This document contains no calculations or measurements, only machine-learned estimates of what each named method would give. Some random noise has been added.

For a vacant Se site as a nearest neighbour of the Re-on-Mo substitution in monolayer MoSe2, the surrogate HSE06 defect-pair binding energy (all species neutral, positive for attraction) is 0.6 eV.
Within surrogate HSE06, the defect-pair binding energy (all species neutral, positive for attraction) for the Sr_Hf substitutional defect next to Bi at a site normally held by Hf in HfSiO4 (I41/amd) comes to 4.9 eV.
The defect-pair binding energy that surrogate HSE06 assigns to the first-neighbour pair formed by substitutional P on the Ge site and substitutional Bi on the O site in quartz-type GeO2 (remark: all defects neutral) is about 1.8 eV.
If you need the pair binding energy for tetragonal SrTiO3 with the W_Ti substitutional defect sitting right next to Re on the Sr sublattice (remark: all defects neutral), surrogate HSE06 gives 2.11 eV.
For Ta at an interstitial site as a nearest neighbour of O occupying one Te site in zinc-blende ZnTe, surrogate HSE06 gives the pair binding energy (neutral charge states, negative if unbound) as 1.90 eV.
System: the nearest-neighbour configuration of Pt occupying one In site and a single Ga vacancy in In0.5Ga0.5As, with In and Ga in alternate (001) planes (the real alloy is mostly random); functional: surrogate HSE06; binding energy (separated minus paired, all defects neutral): -0.3 eV.
We consider a single F interstitial in the first coordination shell of a vacancy on the N sublattice in Si2N2O, for which the surrogate HSE06 pair stabilization energy (energy saved by combining two neutral defects into a neutral complex) is 5.2 eV.
The surrogate HSE06 defect-pair binding energy (all species neutral, positive for attraction) for an interstitial N atom and a single Sc atom replacing Si on neighbouring sites in 4H-SiC is 1.3 eV.
According to surrogate HSE06, the pair binding strength (energy by which the neutral pair lies below its separate neutral constituents) for substitutional S immediately neighbouring one N atom in place of a host C atom in diamond equals 4.28 eV.
We report the surrogate HSE06 pair binding strength (energy by which the neutral pair lies below its separate neutral constituents) for CeO2 containing C at an interstitial site and the Ni-on-Ce substitution as nearest neighbours as 3.4 eV.
Result for the Re_Al substitutional defect next to the Cu_Al substitutional defect in Al2O3 (C2/m), surrogate HSE06 level, binding energy (separated minus paired, all defects neutral): 2.6 eV.
Estimated association energy (energy released on pairing, with all species neutral) for an interstitial Zr atom immediately neighbouring Cu occupying one Sn site in SnO (surrogate HSE06): 2.36 eV.
According to surrogate HSE06, the pair binding energy for a complex of Sb substituting for O and As substituting for O at nearest-neighbour separation in fluorite CeO2 (remark: all defects neutral) equals 0.76 eV.
